Estimates, from a fitted model

# ML-estimated stiffness coefficient C44 [gigapascals]; ML-estimated bulk modulus [GPa]
AsCs<sub>3</sub>O<sub>3</sub> 8.6 22.8
HfSn<sub>0.94</sub>Ge<sub>0.06</sub> 52 115
EuO<sub>0.2</sub>S<sub>0.8</sub> 31.0 64
Ag<sub>0.91</sub>Pd<sub>0.09</sub> 50 112
H<sub>2</sub>O<sub>2</sub>Sr 12.0 31.8
Fe<sub>6</sub>MnO<sub>11</sub> 78 200
CuI<sub>2</sub> 9.3 17.6
Y<sub>0.1</sub>Sc<sub>0.9</sub>N 167 213
Ag<sub>0.7</sub>Ge<sub>0.3</sub> 25.5 93
InS<sub>4</sub>Sb 19.0 27.1
S<sub>4</sub>VY 21.7 58
EuPd3B0.4512Si0.0288 43.4 129
Cd<sub>2</sub>Si 33.2 63
AlV2 103 145
CsBaF3 13.8 36.6
ClLiO<sub>3</sub> [#198] 13.8 28.5
In<sub>1.96</sub>Sn<sub>0.04</sub>O<sub>3.026</sub> 65 178
Nb0.6Zr0.4C0.91 201 257
FeNbV 72 208
O3Ge 22.2 35.3
Cr<sub>0.35</sub>Re<sub>0.65</sub>O<sub>2</sub> 118 239
Mn<sub>0.98</sub>Mg<sub>0.01</sub>Ca<sub>0.0092</sub>Na<sub>0.0008</sub>CO<sub>3</sub> [#167] 43.8 110
La<sub>1.6</sub>Sr<sub>0.4</sub>CuO<sub>4</sub> 71 129
Mo<sub>5</sub>O<sub>20</sub>ZnZr<sub>2</sub> 32.2 61
Mo<sub>3</sub>Sb<sub>4.3</sub>O<sub>2.7</sub> 51 106
Na0.92Cs0.08Cl 11.2 23.9
Mn<sub>0.22</sub>Sn<sub>3.78</sub> 22.8 52
TiV<sub>2</sub> 30.9 138
Au<sub>2</sub>Hf<sub>3</sub>Pd 75 159
CuRu<sub>7</sub> 159 282
MnScF4 36.2 86